A fitted model's guesses:

Task: estimate the ML-r2SCAN+rVV10 result for P63/mcm Zr5Al3C(10-10) on F-43m BP(110) (remark: this method failed a lab check).
Answer: work per unit area to separate the interface into two free surfaces 2.80 J/m2